Machine-learning estimates, not calculations

With ML-predicted DFT-r2SCAN, we obtain for vacancy-mediated vanadium diffusion on the C sublattice in 3C-SiC (neutral) a migration barrier of 5.04 eV.

Calculations on Zr interstitial migration in zincblende GaSb (+1 charge state) with ML-DFT-HSE06 yield a migration barrier of 1.79 eV.

Calculations on Sb interstitial migration in rhombohedral YOF (+3 charge state) with ML-DFT-r2SCAN yield a migration barrier of 2.07 eV.

With surrogate DFT-r2SCAN, we obtain for Zr migration by the interstitial mechanism in Y3Al5O12 (Ia-3d) (garnet, charge +2) a migration barrier of 1.32 eV.

With estimated DFT-r2SCAN, we obtain for Co interstitial migration in orthorhombic YF₃ (+2 charge state) a migration barrier of 1.68 eV.

Calculations on In interstitial migration in zincblende CdTe (+1 charge state) with ML-estimated DFT-r2SCAN yield a migration barrier of 0.87 eV.

Calculations on Sr migration by the interstitial mechanism in GeO2 (P42/mnm) (rutile, charge +2) with surrogate DFT-r2SCAN yield a migration barrier of 1.01 eV.

With surrogate DFT-HSE06, we obtain for V_Be-mediated Cu_Be diffusion in wurtzite BeO (-4 charge state) a migration barrier of 1.89 eV.

With ML-DFT-r2SCAN, we obtain for Mn interstitial migration in zincblende ZnTe (+1 charge state) a migration barrier of 0.47 eV.

Calculations on V_Zr-mediated C_Zr diffusion in tetragonal ZrO₂ (-4 charge state) with ML-DFT-r2SCAN yield a migration barrier of 2.97 eV.

With ML-estimated DFT-r2SCAN, we obtain for Cr interstitial migration in rhombohedral LaAlO₃ (+2 charge state) a migration barrier of 1.7 eV.

With estimated DFT-r2SCAN, we obtain for C interstitial migration in hexagonal La₂O₃ (neutral) a migration barrier of 1.69 eV.

With ML-DFT-r2SCAN, we obtain for Zr migration by the vacancy mechanism in AlAs (F-43m) (zinc-blende, on Al's site, paired with a vacancy of Al, charge -2) a migration barrier of 1.98 eV.

Calculations on As interstitial migration in wurtzite ZnO (+5 charge state) with ML-DFT-r2SCAN yield a migration barrier of 1.98 eV.

With surrogate DFT-HSE06, we obtain for Bi interstitial migration in corundum Al₂O₃ (+1 charge state) a migration barrier of 1.95 eV.

With surrogate DFT-r2SCAN, we obtain for Cr migration by the vacancy mechanism in Si (Fd-3m) (diamond-cubic, on Si's site, paired with a vacancy of Si, charge +3) a migration barrier of 1.76 eV.

Calculations on V_B-mediated Ta_B diffusion in zincblende BAs (-2 charge state) with ML-DFT-HSE06 yield a migration barrier of 3.64 eV.

With ML-DFT-HSE06, we obtain for Nb interstitial migration in diamond-cubic Ge (-1 charge state) a migration barrier of 1.34 eV.

With ML-predicted DFT-r2SCAN, we obtain for Sb interstitial migration in rocksalt MgO (+1 charge state) a migration barrier of 0.85 eV.

Calculations on V_O-mediated As_O diffusion in tetragonal SnO (-1 charge state) with ML-DFT-HSE06 yield a migration barrier of 2.33 eV.

Calculations on P interstitial migration in anatase TiO₂ (+3 charge state) with ML-predicted DFT-r2SCAN yield a migration barrier of 1.83 eV.

With ML-DFT-r2SCAN, we obtain for S interstitial migration in ordered crystalline InGaZnO₄ (-2 charge state) a migration barrier of 1.18 eV.